Wherever a method is named below, the value is a machine-learned estimate of what it would give, not a calculation or measurement. Some random noise has been added.

The ML-estimated HSE binding energy E$_{b}$ (neutral pair from neutral constituents, positive = bound) for substitutional arsenic complexed with molybdenum at an interstitial site in diamond cubic elemental silicon is 0.20 eV.
ML-estimated r2SCAN+rVV10 predicts the work of separation (relaxed separated slabs minus the joined interface, per unit area, with the impurity on its preferred side) for a film of Pd(001) on SrMoO₃(110) (cubic perovskite type) with 0.83 ML of Al at the interface (remark: this method has passed no lab check, and failed one on pairs that react) to be 2.75 J m⁻².
With the ML-estimated r2SCAN+rVV10 functional, the relaxed film-substrate work of separation for the RuAl(110)/Si₃N₄(10-10) (β-silicon nitride structure) interface with 7.3 N atoms per square nanometre (remark: this method failed its lab check) works out to 2.22 J m⁻².
The value we adopt for the ML-estimated r2SCAN+rVV10 work of separation (relaxed separated slabs minus the joined interface, per unit area, with the impurity on its preferred side) of Au(111) on Pd-terminated PdCoO₂(0001) (delafossite type) with N at a dose of 8.3e14 cm^-2 between them (remark: this method has passed no lab check, and failed one on pairs that react) is 1.5 J m⁻².
[ML-estimated r²SCAN] The solute segregation energy (energy with the dopant at its preferred interface site less that with it in the semiconductor) for Mg substituting for Si at the Si(100) face beneath a layer of ScNiSi (remark: an idealized interface) is about -2.8 eV.
Modelling the complex formed when interstitial B joins a vacancy with one As on neighbouring lattice sites in silicon-I with ML-estimated HSE, one finds that the sequential binding energy (energy with which the preformed neutral cluster holds one further neutral interstitial) is 6.8 eV.
Our ML-estimated r2SCAN+rVV10 estimate of the relaxed interfacial work of separation for Ti(0001) in contact with TiB(210) (FeB type) across an interface containing 2.6e14 atoms/cm² of H (remark: this method has passed no lab check, and failed one on pairs that react) is 4.25 J m⁻².
The short answer is that the ML-estimated HSE binding energy (positive if they attract) (between neutral defects) for a La–S defect pair (La_Si–S_i) in Si is about 2.1 eV.
ML-estimated HSE | chlorine on a lattice site neighboring ruthenium on a lattice site in diamond cubic Si (Fd-3m) | binding energy (positive if they attract) (between neutral defects) | 2.1 eV
Result for interstitial Co next to interstitial Sc in zinc-blende SiGe (F-43m, an ordered alloy), ML-estimated HSE level, association energy (neutral defects, > 0 is attractive): 1.8 eV.
The ML-estimated r²SCAN functional places the energy of segregation (dopant at the optimal interface site minus dopant in the semiconductor) for one Sc atom in an interstitial position at the interface of amorphous Dy₀.₆Hf₀.₄O₁.₇ on SiGe₃(001) (remark: an idealized interface; a learned potential made the glass) at -5.65 eV.
For the relaxed work of separation for the Cr(110)/Si₂N₂O(010) (sinoite type) junction incorporating O impurities at 8.1e14 cm⁻² (remark: this method failed its lab check), the ML-estimated r2SCAN+rVV10 value is 1.71 J m⁻².
For the In(101)/MoC(10-11) (tungsten carbide type) interface with N at 2/3 monolayer coverage (remark: this method has passed no lab check, and failed one on pairs that react), we find the ML-estimated r2SCAN+rVV10 relaxed interfacial work of separation to be about 1.25 J m⁻².
Property: pairing energy (isolated neutral defects minus neutral pair, positive if bound); system: substitutional Au on the W site next to the N_S substitutional defect in 1L WS₂; ML-estimated HSE value: 0.97 eV.
For the interfacial work of separation for Cr(110) deposited over S impurities at 1.0e15 cm⁻² on N-terminated TaN(11-21) (ε-TaN structure) (remark: this method has passed no lab check, and failed one on pairs that react), the ML-estimated r2SCAN+rVV10 value is 1.1 J m⁻².
For the W(110)-on-Ti₅Si₃(10-10) (Mn5Si3 type) interface carrying 4.6e14 C atoms per square centimetre (remark: this method has passed no lab check, and failed one on pairs that react), we find the ML-estimated r2SCAN+rVV10 relaxed film-substrate work of separation to be 5.1 J m⁻².
Within ML-estimated HSE, the binding energy (positive if they attract) (between neutral defects) for the beryllium-scandium pair (Be_Sc–Scᵢ) in C-type scandium(III) oxide comes to about 7.7 eV.
